Neural-network predictions for real and hypothetical materials.

Crystal	Theory	Specific interfacial energy [J m-2]
ScB2 on O-terminated diamond(001)	ML-r2SCAN meta-GGA	-4.85
thulium deposited on zinc oxide (10-10)	ML-r2SCAN meta-GGA	-7.10
CuGa2 on O-terminated diamond(001)	ML-r2SCAN meta-GGA	-2.39
lutetium monosilicide deposited on zinc oxide (0001)	ML-r2SCAN meta-GGA	-5.50
TaV2 deposited on InAlAs2 (001)	ML-r2SCAN meta-GGA	0.27
Ru2P on c-BN(001)	ML-r2SCAN meta-GGA	4.34
Sc3In on Si(111)	ML-r2SCAN meta-GGA	-0.61
CaAl2 on GaSb(110)	ML-r2SCAN meta-GGA	0.05
tantalum carbide deposited on zinc sulfide (001)	ML-r2SCAN meta-GGA	0.64
palladium monotelluride deposited on silicon (110)	ML-r2SCAN meta-GGA	0.29
holmium deposited on AlGaAs2 (001)	ML-r2SCAN meta-GGA	-3.04
dicobalt silicide deposited on diamond (111)	ML-r2SCAN meta-GGA	3.57
NiZn on Si(110), with segregated Mg	ML-r2SCAN meta-GGA	0.19
PtIn2 deposited on 4H-SiC (000-1)	ML-r2SCAN meta-GGA	1.72
NiGa on Si(110), with segregated Er	ML-r2SCAN meta-GGA	0.15
ScNi2Ga deposited on gallium nitride (10-10)	ML-r2SCAN meta-GGA	0.27
scandium diboride deposited on silicon (110), with S segregated at the interface	ML-r2SCAN meta-GGA	0.76
ScNi2Ga deposited on silicon (110), with Al segregated at the interface	ML-r2SCAN meta-GGA	-0.02
Hf5Si3 on 6H-SiC(0001)	ML-r2SCAN meta-GGA	1.80
BeAu on AlN(10-10)	ML-r2SCAN meta-GGA	1.43
PdSn4 on 4H-SiC(0001)	ML-r2SCAN meta-GGA	1.56
CaAg deposited on zinc selenide (110)	ML-r2SCAN meta-GGA	-2.05
vanadium digermanide deposited on silicon (100)	ML-r2SCAN meta-GGA	1.10
tungsten monoboride deposited on zinc oxide (10-10)	ML-r2SCAN meta-GGA	2.06